Task: estimate the ML-r²SCAN result for orthorhombic Ni₃Al₂Si (Cmmm).
Answer: predicted band gap 0.00 eV

Q: What does ML-r²SCAN give for monoclinic Ba₄Sr₄Mg₃In₃Pt₄ (C2/m)?
A: The plasma frequency is 2.16 eV.

Q: What does ML-r²SCAN give for hexagonal NdYP (P6₃/mmc) (remark: 4f levels left out)?
A: The predicted band gap is 0.00 eV.

Q: What does ML-r²SCAN give for ZrPd deposited on a-Al₂O₃ (remark: a learned potential made the glass; this method failed a lab check)?
A: The effective work function is 3.89 eV.